crystal	symmetry	case	theory	remark	result
(100)-oriented EuAu surface	Pnma, No. 62	-	ML-r²SCAN	-	work function 2.66 eV
amorphous Si0.17As0.06Te0.72S0.05	-	-	ML-r2SCAN with HSE06's shift	a learned potential made the glass; this method failed a lab check	predicted Tauc gap 0.80 eV
TmCr4Al8	I4/mmm, No. 139	-	ML-r²SCAN	-	bulk modulus 97 GPa
Cs3PO3	R-3c, No. 167	-	ML-r2SCAN0	-	energy of formation -1.92 eV per atom
P4/mmm PdHg(111) on Im-3 IrSb3(110)	-	-	ML-r2SCAN+rVV10	this method failed a lab check	work of separation 1.91 J/m²
Cd3SiAs2SO11	R3m, No. 160	-	ML-HSE06	-	electronic permittivity 3.04
KNpV8Rh2S18	P-3m1	-	ML-HSE06	-	predicted band gap 0.64 eV
Na3AsSe4	I-43m, No. 217	-	ML-r2SCAN+rVV10	-	mean lattice thermal conductivity with one isotope of each element at 300 K by the Boltzmann equation in r2SCAN 0.50 W/(m K)
Fe2RuZnN	P4/mmm	(102) surface	ML-RPBE	-	adsorption energy of H by RPBE -0.53 eV
AlxGa1−xAs (x = 0.875)–Al0.875Ga0.125As0.1875P0.8125 heterointerface, pseudomorphic on GaAs(001)	-	-	ML-HSE06 + spin-orbit coupling	this method failed a lab check	electron barrier from the first layer into the second -0.38 eV
P-4m2 AlInAs2(112) [zincblende (110)] on Fm-3m Li2Se(110)	-	-	ML-r2SCAN+rVV10	this method failed a lab check	work of separation 1.18 J/m²
Fd-3m ZnRh2O4(100) on Fd-3m Ge(100), fit 2	-	-	ML-r2SCAN+rVV10	this method failed a lab check	work of separation 2.82 J/m²
(0001)-oriented ScGaTe2Se surface	P-3, No. 147	-	ML-r2SCAN+rVV10	-	ionization potential 5.73 eV
(10-3)-oriented Hf3Ti5Zn3Ga3 surface	Cm, No. 8	-	ML-RPBE	-	adsorption energy of CO by RPBE -2.64 eV
VGaMoW	Pmma, No. 51	-	ML-r²SCAN	-	plasma frequency 3.55 eV
a-Al0.7Si0.3O1.65/Si insulator-semiconductor interface	-	-	ML-r2SCAN with hybrid band edges	a learned potential made the glass; this method failed a lab check	electron barrier 1.86 eV
CaSi on CdSe(0001)	-	-	ML-r²SCAN	-	interface energy -1.86 J/m²
amorphous Ge0.31Sb0.43Se0.26	-	-	ML-r2SCAN+rVV10	a learned potential made the glass	density 5.50 g/cm³
Sr3P6O6N8	P-3, No. 147	-	ML-r²SCAN	-	shear modulus 59 GPa
C20H14N6PdS4	P-1, No. 2	substitutional praseodymium impurity at the sulfur site	ML-HSE06	further charges may be stable; 4f levels left out	transition level above valence band (+1/0) 0.97 eV
amorphous Si0.14As0.29Se0.52S0.05	-	-	ML-HSE06	a learned potential made the glass	predicted gap without tail states 2.48 eV
NiAsS3 bilayer	-	-	ML-r2SCAN+rVV10	this method failed a lab check	work of separation 0.296 J/m²
Y12In3GaS24	C2/c, No. 15	-	ML-r²SCAN	-	shear modulus 28.7 GPa
amorphous Si94Al6 oxynitride with 32% N	-	-	ML-r²SCAN	a learned potential made the glass	static dielectric constant 5.42